Surrogate-model predictions

crystal & theory & remark & ideal work of separation [J m-2] \\
\hline
CuInTe$_{2}$(001) [I$\bar{4}$2d] with a FeNi(001) [P4/mmm] overlayer & estimated r2SCAN+rVV10 & this method failed a lab check: work of separation & 1.7 \\
P63/mmc Zn(0001) on P4/mmm NbIr(110) & estimated r2SCAN+rVV10 & - & 3.28 \\
AlAs(100) [F$\bar{4}$3m] with a LaNi$_{2}$(100) [Fd$\bar{3}$m] overlayer & estimated r2SCAN+rVV10 & this method failed a lab check: work of separation & 2.49 \\
FePt(101) [P4/mmm] with a NbTe$_{4}$(110) [P4/mcc] overlayer & estimated r2SCAN+rVV10 & - & 1.27 \\
NbN(10$\bar{1}$1) [P$\bar{6}$m2] with a Sc$_{2}$C(0001) [P$\bar{3}$m1] overlayer & estimated r2SCAN+rVV10 & - & 2.81 \\
NaBiO$_{3}$(0001) [R$\bar{3}$] with a LaRu$_{2}$(111) [Fd$\bar{3}$m] overlayer & estimated r2SCAN+rVV10 & this method failed a lab check: work of separation & 5 \\
SnO$_{2}$(110) [P4$_{2}$/mnm] with a Nb$_{4}$O$_{5}$(101) [P4$_{2}$/nmc] overlayer & estimated r2SCAN+rVV10 & this method failed a lab check: work of separation & 2.22 \\
Mg$_{2}$Ge(110) [Fm$\bar{3}$m] with a Ta$_{2}$B(101) [I4/mcm] overlayer & estimated r2SCAN+rVV10 & this method failed a lab check: work of separation & 2.63 \\